Estimates from a network trained on simulations for real and hypothetical materials

Calculations on the Fd-3m C (100)/C2/m SrBi2O4 (100) interface with ML-r2SCAN+rVV10 with HSE06 band edges yield a VBM of C relative to SrBi2O4 of 0.54 eV.